Machine-learning estimates for materials that may not exist.

With ML-r2SCAN+U, we obtain for cubic Ge2Cu2O7 in Fd-3m an elastic shear modulus of 128 GPa.